These calculated values have been blurred a little, so none is exact

approximate HSE06 predicts that the In-Si pair (In_Hf–Si_Hf) in monoclinic hafnium dioxide [No. 14] (remark: some electrons of In_Hf–Si_Hf(-3) may be the host's own; some electrons of Si_Hf(-2) may be the host's own) has a binding energy of the complex for EF at the CBM (isolated defects minus complex) of 0.05 eV.
approximate HSE06 predicts that the Mg-Mg pair (Mg_Al–Mg_Al) in theta-aluminium oxide has a binding energy of the complex for EF at the VBM (isolated defects minus complex) of 0.48 eV.
approximate HSE06 predicts that the B-Ga pair (B_Si–Ga_Si) in silicon-I has a binding energy of the complex for (B_Si-Ga_Si) (q = -2) from B_Si (q = -1) + Ga_Si (q = -1) (isolated defects minus complex) of -0.03 eV.
approximate HSE06 predicts that Ge on Ga's site next to interstitial H in wurtzite GaN [P63mc] has a (+2/0) level's depth below the conduction band minimum of 0.71 eV.